Estimated by a model fitted to DFT

monoclinic HfO2 (P21/c), N_O-Sn_Hf complex; estimated HSE06; binding energy of the +3 complex: 0.59 eV
rutile GeO2 (P42/mnm), Sr on Ge's site next to Ta on Ge's site; ML-predicted HSE06; neutral complex dissociation energy: 3.45 eV
wurtzite AlN (P63mc), complex of Be in place of one Al atom and substitutional Ta on the Al sublattice; estimated HSE06; pair binding energy for a Fermi level at the conduction band's bottom: -0.02 eV
4H-SiC, As on the C site next to a V_Si vacancy; ML-predicted HSE06; binding energy for E_F pinned at the valence band's top: 2.16 eV
corundum (Al2O3), zinc in place of one aluminum atom beside tungsten substituting for aluminum; ML-predicted HSE06; binding energy (positive if they attract) (W_Al(0) + Zn_Al(-1) → W_Al–Zn_Al(-1)): 0.08 eV
NiSi (Pnma), In on the Ni site paired with a Ni vacancy, orthorhombic; ML-r2SCAN; rate-limiting migration barrier: 2.51 eV
monoclinic ZrO2, extra, interstitial Li atom beside Sn at a Zr site; ML-estimated HSE06; E_B (neutral): 1.09 eV
wurtzite GaN, Ca substituting for Ga paired with the C-on-N substitution at nearest-neighbour distance; ML-estimated HSE06 (remark: shallow levels aren't counted); E(-1/-2) − E_VBM: 2.37 eV